Rough figures, taken from calculations and perturbed at random

rhombohedral perovskite AlLaO$_{3}$, complex formed by substitutional F on the O site and substitutional Mg on the Al site; approximate DFT-HSE06; (2+/+) level relative to the valence band maximum 0.14 eV
ordered Hf$_{0.5}$Zr$_{0.5}$O$_{2}$ (space group Pc), complex formed by substitutional C on the O site and substitutional N on the O site, compositionally ordered alloy; approximate DFT-HSE06 (remark: a level of C_O–N_O may be missing); (0/-) level relative to the valence band maximum 3.83 eV
bixbyite O$_{3}$Y$_{2}$, W interstitial migration, +2 charge state, unpaired electrons: 2; approximate DFT-HSE06; migration energy (E$_{m}$) for three-dimensional transport 2.34 eV
w-AlN, complex formed by substitutional Li on the Al site and substitutional S on the N site; approximate DFT-HSE06; (2+/+) level relative to the valence band maximum 0.91 eV
monoclinic Ga$_{2}$O$_{3}$, complex formed by substitutional Al on the Ga site and substitutional S on the O site; approximate DFT-HSE06 (remark: the host may rearrange around Al_Ga–S_O(+4)); (4+/2+) level relative to the valence band maximum 1.67 eV
SnO2 (space group P42/mnm), Si migration by the interstitial mechanism, rutile, charge +4; approximate DFT-HSE06 (remark: In r2SCAN a form with the displaced host atom further from the guest, or the host further rearranged, lies up to 0.2 eV below the lowest compact form); [0 0 1] migration barrier 0.6 eV
cubic Sc2O3 (space group Ia-3), Al on Sc's site next to Zr on Sc's site; approximate DFT-HSE06; (+/0) level relative to the valence band maximum 5.72 eV
4H-SiC (space group P63mc), O on C's site next to a vacancy of C; approximate DFT-HSE06; (0/-) level relative to the valence band maximum 3.01 eV
hafnium oxide HfO$_{2}$ (space group Pca2$_{1}$), complex formed by substitutional Ti on the Hf site and a Hf-site vacancy; approximate DFT-HSE06 (remark: the host may rearrange around Ti_Hf–v_Hf(0); the host may rearrange around Ti_Hf–v_Hf(-1); Ti_Hf–v_Hf can rearrange into a lower defect); (0/-) level relative to the valence band maximum 1.98 eV
diamond cubic Si, complex formed by a substitutional C atom and a Si vacancy; approximate DFT-HSE06 (remark: the host may rearrange around v_Si(-2)); E$_{b}$ ((C$_{\mathrm{Si}}$-V$_{\mathrm{Si}}$)$^{2-}$ from C$_{\mathrm{Si}}^{0}$ + V$_{\mathrm{Si}}^{2-}$, isolated defects minus complex) 0.41 eV
α-quartz SiO2 (space group P3221), Hf on Si's site next to a vacancy of Si; approximate DFT-HSE06 (remark: the host may rearrange around Hf_Si–v_Si(-1); Hf_Si–v_Si can rearrange into a lower defect); (0/-) level relative to the valence band maximum 2.5 eV
beta-N$_{4}$Si$_{3}$ (space group P6$_{3}$/m), complex formed by substitutional Ti on the Si site and a Si-site vacancy; approximate DFT-HSE06 (remark: the host may rearrange around Ti_Si–v_Si(-1); Ti_Si–v_Si can rearrange into a lower defect; v_Si can rearrange into a lower defect); E$_{b}$ ((Ti$_{\mathrm{Si}}$-V$_{\mathrm{Si}}$)$^{-}$ from Ti$_{\mathrm{Si}}^{0}$ + V$_{\mathrm{Si}}^{-}$, isolated defects minus complex) 0.48 eV
zinc blende Si$_{0.5}$Ge$_{0.5}$ (space group F$\bar{4}$3m), complex formed by substitutional P on the Si site and substitutional Sn on the Ge site, compositionally ordered alloy; approximate DFT-HSE06 (remark: P_Si–Sn_Ge(+1) can rearrange into a lower defect; P_Si(+1) can rearrange into a lower defect; Sn_Ge(0) can rearrange into a lower defect); E$_{b}$ (E$_{F}$ at the CBM, isolated defects minus complex) 0.02 eV
zinc blende InP, He interstitial migration, neutral; approximate DFT-r2SCAN; migration energy (E$_{m}$) for three-dimensional transport 1.05 eV
Al (space group Fm-3m), vanadium migration by the vacancy mechanism, fcc, on Al's site, paired with a vacancy of Al; approximate DFT-r2SCAN; migration energy (E$_{m}$) for three-dimensional transport 1.98 eV
rutile O$_{2}$Ti, complex formed by substitutional Nb on the Ti site and a Ti-site vacancy; approximate DFT-HSE06 (remark: sensitive to the host's soft mode; the host may rearrange around Nb_Ti–v_Ti(+1)); (+/3-) level's depth below the conduction band minimum 2.57 eV